Neural-network predictions for known or invented materials (not first-principles results)

| Formula | Symmetry | System | Theory | Remark | Result |
|---|---|---|---|---|---|
| Se-Ge glass (33 at.% Ge, balance Se) | - | - | an ML model of a learned potential | - | ρ_mass 3.93 g/cm³ |
| RbLuSe2(10-14) [R-3m] with a SrMg2Sb2(0001) [P-3m1] overlayer | - | - | ML-r²SCAN+rVV10 with HSE06 band edges | - | valence band offset (SrMg2Sb2 relative to RbLuSe2) 1.34 eV |
| LaAg3P2S8 | #15 | - | ML-r2SCAN | - | high-frequency dielectric constant ε∞ (r2SCAN) 5.70 |
| silicon scandium tantalum oxide glass (Sc/(Si+Sc+Ta) = 0.31, Ta/(Si+Sc+Ta) = 0.17) | - | - | ML-r2SCAN | a learned potential made the glass | predicted bandgap with tail states 4.08 eV |
| silicon magnesium oxide glass (Si0.96Mg0.04O1.96) | - | - | ML-r2SCAN | a learned potential made the glass | zero-frequency dielectric constant 3.98 |
| O-terminated diamond(100) contacted by rhodium dioxide | - | - | ML-r2SCAN | - | interface energy -1.49 J/m^2 |
| Si6O3N6 | #19 | - | ML-HSE06 | - | predicted energy band gap 6.66 eV |
| Ru | #194 | dilute Y solute | ML-r2SCAN | - | solution energy referenced to the solute's elemental chemical potential 1.63 eV |